Machine-learning estimates, not calculations

polar orthorhombic hafnium(IV) oxide in Pca21, (Na_i + Mn_i) complex / ML-estimated HSE / association energy (neutral defects, positive means attraction): 1.53 eV
beta-Si3N4 in P63/m, Al on Si's site next to Zn on Si's site / ML-estimated HSE / association energy (Al_Si^{-1} + Zn_Si^{-1} → (Al_Si–Zn_Si)^{-2}, positive means attraction): -0.32 eV
zinc-blende AlAs in F-43m, Fe on Al's site next to Na on Al's site / ML-HSE / association energy (Fe_Al^{0} + Na_Al^{0} → (Fe_Al–Na_Al)^{0}, positive means attraction): 0.37 eV
alpha-SnO in P4/nmm, Ge on Sn's site next to Mg on Sn's site / surrogate HSE / association energy (Fermi energy at the conduction band edge, positive means attraction): -0.01 eV